SrMoO4 (strontium molybdenum oxide) (I41/a, tetragonal), N_O / ML-r²SCAN with HSE06 band edges (remark: further charges may be stable) / (0/+) defect level above the top of the valence band: 2.00 eV
SrCuTeF (P4/nmm), K on Sr's site / ML-DD-RSH-CAM (remark: further charges may be stable) / (0/+) defect level above the top of the valence band: 0.01 eV
Zn2O (zinc oxide) (Pn-3m, cubic), Ga_Zn / ML-hybrid DFT (HSE06) (remark: further charges may be stable) / (0/+) defect level above the top of the valence band: 1.00 eV
SrSb2O6 (P-31m, trigonal), V_O / ML-r²SCAN with HSE06 band edges (remark: further charges may be stable) / (0/+) defect level above the top of the valence band: 2.64 eV
SiC (P63mc, hexagonal), N_C / ML-r²SCAN with HSE06 band edges (remark: further charges may be stable) / (0/+) defect level above the top of the valence band: 2.93 eV
CeO2 (cerium oxide) (Fm-3m, cubic), H_i / ML-r²SCAN with HSE06 band edges (remark: further charges may be stable) / (0/+) defect level above the top of the valence band: 2.96 eV
BaAl(YO3)F2 (P-62c), F vacancy / ML-r²SCAN with HSE06 band edges (remark: further charges may be stable) / (0/+) defect level above the top of the valence band: 5.05 eV
La3AsO7 (P-1), Si on As's site / ML-r²SCAN with HSE06 band edges (remark: further charges may be stable) / (0/+) defect level above the top of the valence band: 0.78 eV
AlSiO3 (P-31m, trigonal), Mg_O / ML-hybrid DFT (HSE06) (remark: further charges may be stable) / (0/+) defect level above the top of the valence band: 3.62 eV
Bi2OSe2 (P4/nmm, tetragonal), Ag_i / ML-DD-RSH-CAM (remark: further charges may be stable) / (0/+) defect level above the top of the valence band: 1.00 eV
BiInSe3 (bismuth indium selenide) (R3m, rhombohedral), Cl_Se / ML-hybrid DFT (HSE06) (remark: further charges may be stable) / (0/+) defect level above the top of the valence band: 1.24 eV
Pd3Nb2Se8 (Pbam, No. 55), Ce on the Pd site / ML-r²SCAN with HSE06 band edges (remark: further charges may be stable) / (0/+) defect level above the top of the valence band: 0.80 eV
ordered In1.5Al0.5O3 (R-3, rhombohedral), H_i / ML-hybrid DFT (HSE06) (remark: further charges may be stable) / (0/+) defect level above the top of the valence band: 3.33 eV
AlTaO4 (aluminum tantalum oxide) (I41md, tetragonal), Si_Al / ML-r²SCAN with HSE06 band edges (remark: further charges may be stable) / (0/+) defect level above the top of the valence band: 3.59 eV
Fr2NaAsF6 (Fm-3m, cubic), V_Fr / ML-r²SCAN with HSE06 band edges (remark: further charges may be stable) / (0/+) defect level above the top of the valence band: 0.75 eV
In(NO3)3 (Cc, monoclinic), Cl_O / ML-r²SCAN with HSE06 band edges (remark: further charges may be stable) / (0/+) defect level above the top of the valence band: 2.02 eV
BaSiN2 (Cmce, orthorhombic), C_N / ML-r²SCAN with HSE06 band edges (remark: further charges may be stable) / (0/+) defect level above the top of the valence band: 0.57 eV
CsCaGeTe3 (P-31m, trigonal), Ge_i / ML-r²SCAN+rVV10 with HSE06 band edges (remark: further charges may be stable) / (0/+) defect level above the top of the valence band: 0.95 eV
Hf2In3Cl4F9 (P3m1), interstitial Cl / ML-r²SCAN with HSE06 band edges (remark: further charges may be stable) / (0/+) defect level above the top of the valence band: 1.07 eV
MgHfN2 (magnesium hafnium nitride) (Pnma, orthorhombic), Se_N / ML-r²SCAN with HSE06 band edges (remark: further charges may be stable) / (0/+) defect level above the top of the valence band: 2.60 eV
BeCN2 (I-4m2), interstitial Li / ML-r²SCAN with HSE06 band edges (remark: further charges may be stable) / (0/+) defect level above the top of the valence band: 3.33 eV
BaMo4O8(PO4)2 (I-42m, tetragonal), Nb_Mo / ML-r²SCAN with HSE06 band edges (remark: further charges may be stable) / (0/+) defect level above the top of the valence band: 0.86 eV
CdZnTe2 (P-4m2), Te on Zn's site / ML-hybrid DFT (HSE06) (remark: further charges may be stable) / (0/+) defect level above the top of the valence band: 0.40 eV
Rb2MoO4 (C2/m), interstitial Rb / ML-DD-RSH-CAM (remark: further charges may be stable) / (0/+) defect level above the top of the valence band: 6.86 eV